ML-r²SCAN+rVV10 shifted to the HSE06 gap gives K2Si7As6 in No. 2 a refractive index nc at 589 nm of 3.54.
ML-r²SCAN+rVV10 shifted to the HSE06 gap gives SnCs2GeTe4 in No. 5 a refractive index nc at 589 nm of 3.00.
ML-r²SCAN+U shifted to the HSE06 gap predicts that CoMg2Na2Cl8 in No. 65 has a refractive index nc at 589 nm of 1.68.
ML-r²SCAN shifted to the HSE06 gap gives Ni7CuZn7CaO16 in No. 123 a refractive index nc at 589 nm of 2.20.
ML-r²SCAN+rVV10 shifted to the HSE06 gap gives Tl2SeHCl in No. 11 a refractive index nc at 589 nm of 2.79.
ML-r²SCAN shifted to the HSE06 gap predicts that NaTiO(AsO4) in C2/c has a refractive index nc at 589 nm of 2.13.
ML-r²SCAN+U shifted to the HSE06 gap predicts that PdNdO3 in No. 62 has a refractive index nc at 589 nm of 3.98.
ML-r²SCAN shifted to the HSE06 gap gives OsFeRbO6 in No. 149 a refractive index nc at 589 nm of 2.49.
ML-r²SCAN shifted to the HSE06 gap gives Zn4TeS3 in No. 115 a refractive index nc at 589 nm of 2.61.
ML-r²SCAN shifted to the HSE06 gap+SOC gives CsFr3I4 in No. 65 a refractive index nc at 589 nm of 1.76.
ML-r²SCAN+rVV10 shifted to the HSE06 gap gives AlOF in No. 59 a refractive index nc at 589 nm of 1.55.
ML-r²SCAN shifted to the HSE06 gap gives Ca5Si2N6 in P212121 a refractive index nc at 589 nm of 2.23.